These calculated values have been blurred a little, so none is exact

monoclinic HfO2, tantalum substituting for hafnium adjacent to zirconium substituting for hafnium (Ta_{Hf}–Zr_{Hf}) by approximate HSE06 -> binding energy (positive if they attract) (Ta_Hf(+1) + Zr_Hf(0) → Ta_Hf–Zr_Hf(+1)) -0.32 eV